Rough figures, taken from calculations and perturbed at random

monoclinic HfO2 [P21/c], complex of carbon on the oxygen site and indium substituting for hafnium; approximate HSE06 (remark: the host may rearrange around C_O–In_Hf(+5)); transition level above valence band (+5/+3) 1.99 eV